SbOF₃ (#1) / ML-r²SCAN and r²SCAN+rVV10 / static dielectric constant: 6.28
ScSiTe₃ (#162) / ML-r²SCAN+rVV10 / static dielectric constant: 13.4
TlPbZrNbO6 (R3m) / ML-r²SCAN and HSE06 / static dielectric constant: 108
calcium chromite (#12) / ML-r²SCAN and r²SCAN+rVV10 / static dielectric constant: 9.9
Ba₃Bi₂O₆ (#139) / ML-DFT-r2SCAN / static dielectric constant: 75
Li₂Ag₁₀Sb₃AsS₁₆ (#2) / ML-r²SCAN+rVV10 / static dielectric constant: 12.7
LaBiCu₂O₂Se₂ (#99) / ML-DFT-r2SCAN / static dielectric constant: 51.4
CoSO4·5H2O (P-1) / ML-r²SCAN+U+rVV10 and HSE06 / static dielectric constant: 5.16
Sr₂GdMo₆SO₁₆ (#162) / ML-r²SCAN+U and HSE06 / static dielectric constant: 13.0
CuCaF₄ (#140) / ML-r²SCAN and HSE06 / static dielectric constant: 6.43
Ba₂Be₄Te₃S₃ (#43) / ML-DFT-r2SCAN / static dielectric constant: 11.0
Rb₄FeCrO₈ (#8) / ML-r²SCAN+U and HSE06 / static dielectric constant: 6.8
Mg₃Ga₃Bi₄Ir₃S₂O₂₇ (#2) / ML-DFT-r2SCAN / static dielectric constant: 25.2
Y₂Te₂O₅(TeO₃)₂ (#14) / ML-r²SCANh / static dielectric constant: 16.3
FrRbS (#166) / ML-DFT-r2SCAN / static dielectric constant: 8.4
SrLaCuTe₃ (#14) / ML-r²SCAN and r²SCAN+rVV10 / static dielectric constant: 14.9
InNb2F11 (Ibam) / ML-DFT-r2SCAN / static dielectric constant: 14.8
NiMn2TiO6 (R3) / ML-r²SCAN+U and HSE06 / static dielectric constant: 19.4
Ba₆Y₃In₂GaTe₁₅ (#2) / ML-r²SCAN and r²SCAN+rVV10 / static dielectric constant: 14.7
ZnNiSi2O6 (Pbca) / ML-HSEsol / static dielectric constant: 7.1
ScNb3S6 (P6322) / ML-r²SCAN+rVV10 / static dielectric constant: 16.3
CaInTaO5 (C2/c) / ML-r²SCANh / static dielectric constant: 30.6
Sc₂Si₂Sn₂O₁₁ (#154) / ML-r²SCANh / static dielectric constant: 11.4
ScInS₃ (#11) / ML-r²SCAN and r²SCAN+rVV10 / static dielectric constant: 14.9